# Learned estimates of DFT results (not simulated directly)

We ran ML-r²SCAN+rVV10 on amorphous B20N38H32Sr10 at 2.616 g/cm³ (remark: a learned potential made the glass) and found that its mean bond length is 1.863 Å. We ran ML-r2SCAN on amorphous Co37Fe29B34 (at.%) (remark: a learned potential made the glass) and found that its mean bond length is 2.353 Å. When amorphous TeO2–HfO2 (56 mol% TeO2, 44 mol% HfO2) is calculated with ML-r²SCAN+rVV10 (remark: a learned potential made the glass), the mean bond length is 2.037 Å. When amorphous (ZnO)0.47(WO3)0.43(SnO2)0.1 is calculated with ML-r²SCAN+rVV10 (remark: a learned potential made the glass), the mean bond length is 1.928 Å.